{"compound": "Ba2 La1 Na5 S6(1 1 1) surface", "space_group": "P1̄, triclinic", "system": "from the bulk band edges", "method": "ML-r2SCAN meta-GGA", "E_vac − E_VBM [eV]": 4.4}
{"compound": "rosiaite-type PbSb₂O₆(0001) surface", "method": "ML-r2SCAN meta-GGA", "E_vac − E_VBM [eV]": 5.9}
{"compound": "Ti₃AlN(100)/KZnF₃(100), fit 2", "method": "ML-r2SCAN+rVV10 with HSE06 band edges", "remark": "this method failed a lab check", "n-type Schottky barrier height [eV]": 1.3}
{"compound": "N1 Zr2", "space_group": "Pnnm, orthorhombic", "method": "ML-r2SCAN meta-GGA", "intrinsic resistivity at 300 K [μΩ·cm]": 41}
{"compound": "melt-quenched amorphous ZnSiWOx (Zn:Si:W = 60:27:13)", "method": "ML-r2SCAN meta-GGA", "remark": "a learned potential made the glass", "zero-frequency dielectric constant": 10}
{"compound": "ZrRu2 on ZnTe(001)", "method": "ML-r2SCAN meta-GGA", "energy per unit interface area [J/m²]": 0.6}
{"compound": "GaAs0.875P0.125/In0.75Al0.25As0.0625P0.9375 on In0.625Al0.375As(001)", "method": "ML-HSE06+SOC", "remark": "this method failed a lab check", "valence band lineup (GaAs₀.₈₇₅P₀.₁₂₅ measured from In₀.₇₅Al₀.₂₅As₀.₀₆₂₅P₀.₉₃₇₅) [eV]": 0.6}
{"compound": "melt-quenched amorphous Ge–As–Te–Se (8 at.% Ge, 9 at.% As, 22 at.% Te and 61 at.% Se)", "method": "ML-r2SCAN+rVV10", "remark": "a learned potential made the glass", "mass per unit volume [g/cm3]": 4.7}
{"compound": "1L-BiOBr contacted by Au(110)", "method": "ML-r2SCAN+rVV10", "unrelaxed W_sep [J/m²]": 0.5}
{"compound": "(In,Sm)O_x-inserted amorphous SiO₂/HfO₂ (inserted cations: 75% In, 25% Sm)", "method": "ML-r2SCAN meta-GGA", "remark": "a learned potential made the glass; this method failed a lab check; the HfO2 is largely crystalline", "V_t shift [V]": -0.24}
{"compound": "Cu3 Se2 Te2 Ti1", "space_group": "Cmm2, orthorhombic", "method": "ML-r2SCAN meta-GGA", "plasma energy [eV]": 2.1}
{"compound": "Si20S39", "space_group": "P1", "system": "(010) surface", "method": "an ML model of the study of adsorption in HSE06+D4 (starting from r2SCAN+rVV10's structures)", "ΔE_ads of O (HSE06-D4) [eV]": 1.1}
{"compound": "Pd(001)/LiTaO₃(112̄0) interface", "method": "ML-r2SCAN+rVV10 with HSE06 band edges", "n-type Schottky barrier height [eV]": 1.9}
{"compound": "Lu2ZnC2", "space_group": "I4/mmm", "method": "ML-r2SCAN, quasi-harmonic to first order", "mean linear thermal expansion coefficient at 300 K from r2SCAN [ppm/°C]": 8}
{"compound": "Ce1 Cu1 Se3 Tl1", "space_group": "Cmcm, orthorhombic", "system": "at 300 K", "method": "ML-r2SCAN+rVV10", "lattice thermal conductivity without isotope scattering [W/m-K]": 1.1}
{"compound": "Cd7 Hg16 Mg1 S8 Te16", "space_group": "C2, monoclinic", "system": "point defect V_S⁰, S-rich", "method": "ML-r2SCAN+rVV10", "defect formation enthalpy ΔH_f [eV]": 1.6}
{"compound": "amorphous Co53La28Zn11P8 oxide", "method": "ML-r2SCAN with HSE06's shift", "remark": "a learned potential made the glass; this method failed a lab check", "estimated Tauc bandgap E_g [eV]": 4.1}
{"compound": "N1 Sc3 Zn1(1 1 0) surface", "space_group": "Pm3̄m, cubic", "method": "ML-r2SCAN meta-GGA", "surface formation energy [J/m²]": 1.7}
{"compound": "bilayer Mg₃Ge₂O₅(OH)₄ (space group 185)", "method": "ML-r2SCAN+rVV10", "remark": "this method failed a lab check", "separation energy per unit area [J/m²]": 0.35}
{"compound": "ZnS₀.₂₅Se₀.₃₇₅Te₀.₃₇₅/AlAs₀.₀₆₂₅Sb₀.₉₃₇₅ interface, (110) orientation, at the in-plane lattice constant of InAs", "method": "ML-HSE06+SOC", "remark": "this method failed a lab check", "valence band lineup (ZnS₀.₂₅Se₀.₃₇₅Te₀.₃₇₅ measured from AlAs₀.₀₆₂₅Sb₀.₉₃₇₅) [eV]": -0.7}
{"compound": "Lu2 O4 Pb1(0 0 1) surface", "space_group": "Cmcm, orthorhombic", "method": "ML-BEEF-vdW, on RPBE's structures", "ΔE_ads of O* (DFT, BEEF-vdW) [eV]": 1.7}
{"compound": "Au11 Pd1 Y1(0 1 0) surface", "space_group": "C2/m, monoclinic", "method": "an ML model of the study of adsorption in HSE06+D4 (starting from r2SCAN's structures)", "ΔE_ads of O (HSE06-D4) [eV]": 1.3}
{"compound": "Bi5 Co1 Cu2 O12", "space_group": "Pmm2, orthorhombic", "method": "ML-HSE06 hybrid DFT", "estimated band-gap energy [eV]": 0.9}
{"compound": "As4 O32 Pb4 Pd3 Ta6", "space_group": "P3̄1m, trigonal", "method": "ML-r2SCAN meta-GGA", "effective mass of electrons [m0]": 4}
{"compound": "CuZn(110)/diamond-type C(110) interface", "method": "ML-r2SCAN+rVV10", "remark": "this method failed a lab check", "interface separation energy [J/m²]": 3.3}
{"compound": "As1 Ni5(1 0 0) surface", "space_group": "F4̄3m, cubic", "method": "ML-r2SCAN meta-GGA", "electron work function [eV]": 4.8}
{"compound": "Si₀.₄₃₇₅Ge₀.₅₆₂₅/Si₀.₀₃₁₂₅Ge₀.₉₆₈₇₅ interface, (110) orientation, at the in-plane lattice constant of Ge", "method": "ML-HSE06+SOC", "remark": "this method failed a lab check", "conduction band lineup (Si₀.₀₃₁₂₅Ge₀.₉₆₈₇₅ measured from Si₀.₄₃₇₅Ge₀.₅₆₂₅) [eV]": 0.1}
{"compound": "AuSbS4", "space_group": "P-1", "system": "(110) surface, from the bulk band edges", "method": "ML-HSE06 hybrid DFT", "E_vac − E_VBM [eV]": 6.0}
{"compound": "Ca3 Li8 N12 Si4 Sr3", "space_group": "C2, monoclinic", "method": "ML-r2SCAN meta-GGA", "ε_elec from r2SCAN": 4.7}
{"compound": "amorphous Si75La21Ta4 oxide", "method": "ML-r2SCAN meta-GGA", "remark": "a learned potential made the glass", "zero-frequency dielectric constant": 8}
{"compound": "1L-WS₂ contacted by Rh(111)", "method": "ML-r2SCAN+rVV10 with HSE06 band edges", "remark": "this method failed a lab check", "n-type Schottky barrier height [eV]": 0.9}
{"compound": "Zn(0001)/SrF₂(110) interface", "method": "ML-r2SCAN+rVV10", "remark": "this method failed a lab check", "interface separation energy [J/m²]": 0.4}